Properties predicted by machine learning for possibly hypothetical materials (not simulated directly).

* Ca3SeS2 in P-3m1, V_Se: ML-HSE06 (remark: further charges may be stable) (0/+1) donor level above the valence band 2.6 eV